{"formula": "Al2CS", "sg": "P-4m2, no. 115", "case": "Mg_Al", "xc": "ML-HSE06", "remark": "further charges may be stable", "(-1/0) acceptor level above the valence band [eV]": 0.9}
{"formula": "orthorhombic YCrO3(001) covered by cubic MgTe2(110)", "xc": "ML-r²SCAN+rVV10", "remark": "this method failed a lab check", "work of separation (WoS) [J/m²]": 1.2}
{"formula": "Ge7H9AuO2N", "sg": "C2/m, no. 12", "xc": "ML-r²SCAN+rVV10", "effective mass of a hole (m*_h) [m0]": 1.2}
{"formula": "MoCrO6", "sg": "C2/m, no. 12", "xc": "ML-r²SCAN+rVV10", "bulk modulus B_0 [GPa]": 42}
{"formula": "SnCaLi2Ge3O11", "sg": "P21/c, no. 14", "xc": "ML-r²SCANh", "ε_inf": 2.9}
{"formula": "RhBO3", "sg": "C2/c, no. 15", "case": "(010) surface plane", "xc": "ML-r2SCAN", "ionization potential (IP) [eV]": 6.0}
{"formula": "Al2O3 with a crystalline MoZrN2 metal gate", "xc": "ML-r2SCAN", "remark": "a learned potential made the glass; this method failed a lab check", "metal gate effective work function [eV]": 3.3}
{"formula": "RhAuGa3", "sg": "P3m1", "xc": "ML-r2SCAN", "estimated E_g [eV]": 0.0}